compound & symmetry & theory & remark & result \\
\hline
non-crystalline Fe$_{53}$Te$_{35}$Se$_{12}$ & - & ML-r2SCAN+rVV10 & a learned potential made the glass & average coordination number 6.7 \\
rhombohedral Cd$_2$YSbO$_6$ & R3, #146 & ML-r2SCAN & - & electron DOS effective mass 0.31 m_0 \\
Fe3Nb2O10 & P42/mnm & ML-r2SCAN+U & - & ferromagnetic stabilization energy relative to the lowest competing magnetic order -95 meV per magnetic atom \\
AlMo7S16 & P-6m2 & ML-r2SCAN+rVV10 & - & tensile modulus 84 GPa \\
Mg4Te5PdI2Cl6 & P-1 & ML-r2SCAN+rVV10 shifted to the HSE06 gap & - & n$_c$(589 nm) 2.91 \\
tetragonal Al$_2$Rh$_3$Ta & P4/mmm, #123 & ML-r2SCAN & - & density of states at the Fermi level 0.293 per eV per atom \\
monoclinic AgYCaS$_3$ & P2$_1$/m, #11 & ML-r2SCAN+rVV10 & - & transverse sound velocity 2.52 km/s \\
trigonal Ba$_{3}$Pb$_{2}$CeO$_{9}$ & P$\bar{3}$m1 & ML-r2SCAN & - & effective mass of conduction electrons within the a–b plane 0.55 m_0 \\
CuZrCo4 & F-43m & ML-r2SCAN & - & DOS spin polarization at E$_F$ -62 % \\
orthorhombic AlLi$_3$As$_2$ & Ibam, #72 & ML-HSE06+D3 & - & magnetic moment per atom 0.000 μB/atom \\
monoclinic SnCuAgTe$_3$ & Cc, #9 & ML-r2SCAN+rVV10 & - & energy of cohesion 3.16 eV/atom \\
hexagonal Bi$_3$Pd$_3$Tm & P6$_3$/m, #176 & ML-r2SCAN+rVV10 & - & perceptual lightness L* 77.4 \\